Surrogate-model predictions

According to estimated HSE06, interstitial C next to interstitial N in Ge-I (remark: shallow levels aren't counted) has a +1/0 ionization level above the VBM of 0.14 eV.
According to ML-predicted HSE06, Zn on the Si sublattice with the Sb-on-Si substitution as its nearest neighbour in silicon (remark: shallow levels aren't counted) has a transition level above valence band (0/-1) of 0.29 eV.
At the estimated HSE06 level, substitutional Ti on the C site adjacent to one Al atom in place of a host C atom in cubic diamond (C) (remark: shallow levels aren't counted) shows a transition level above valence band (+1/0) of 1.48 eV.
According to estimated HSE06, a complex of Cu on the Sc site and an extra, interstitial Be atom in cubic Sc2O3 in Ia-3 (remark: shallow levels aren't counted) has a 0/-2 thermodynamic level (from VBM) of 5.28 eV.
At the surrogate HSE06 level, a complex of phosphorus on the hafnium site and phosphorus on the hafnium site in monoclinic HfO2 in P21/c (remark: shallow levels aren't counted) shows a transition level for -4/-6 relative to the VBM of 5.58 eV.
At the ML-estimated HSE06 level, the Ba_Zr-Sc_Zr pair in m-ZrO2 (remark: shallow levels aren't counted) shows a transition level above valence band (0/-1) of 0.91 eV.
At the ML-predicted HSE06 level, Ag on Si's site next to a vacancy of Si in 3C-SiC in F-43m (remark: shallow levels aren't counted) shows a 0/-1 thermodynamic level (from VBM) of 0.95 eV.
According to ML-predicted HSE06, one P atom in place of a host Si atom in the first coordination shell of interstitial Cu in alpha-quartz SiO2 (remark: shallow levels aren't counted) has a transition level above valence band (0/-2) of 7.15 eV.
According to estimated HSE06, an extra Be atom between lattice sites immediately neighbouring a single K atom replacing Ga in wurtzite GaN (remark: shallow levels aren't counted) has a ε(+2/+1) − E_V of 0.02 eV.
At the surrogate HSE06 level, the Cu interstitial directly beside the Ni-on-Si substitution in SiGe, ordered as zinc blende (the real alloy is random) (remark: shallow levels aren't counted) shows a thermodynamic 0/-1 level above the valence band of 0.58 eV.
At the ML-estimated HSE06 level, the Ca_Al-C_i pair in α-Al2O3 (remark: shallow levels aren't counted) shows a +3/+1 thermodynamic level (from VBM) of 2.75 eV.
According to ML-estimated HSE06, a W_La substitution beside a Si atom occupying an Al site in rhombohedral LaAlO3 in R-3c (remark: shallow levels aren't counted) has a ε(+3/+2) above the valence band maximum of 2.95 eV.
According to surrogate HSE06, the Be_Zr-In_Zr pair in HfZrO4 in Pc (an ordered alloy) (remark: shallow levels aren't counted) has a transition level above valence band (0/-1) of 1.01 eV.
According to estimated HSE06, B substituting for Be adjacent to the P_O substitutional defect in wurtzite BeO (remark: shallow levels aren't counted) has a transition level above valence band (+3/+2) of 1.05 eV.
At the estimated HSE06 level, a complex of S replacing an O atom and Te in place of one N atom in orthorhombic Si2N2O (remark: shallow levels aren't counted) shows a +2/+1 thermodynamic level (from VBM) of 0.61 eV.
According to ML-estimated HSE06, substitutional F on the O site with one Re atom in place of a host Ga atom as its nearest neighbour in β-Ga2O3 (remark: shallow levels aren't counted) has a ε(+2/+1) − E_V of 3.05 eV.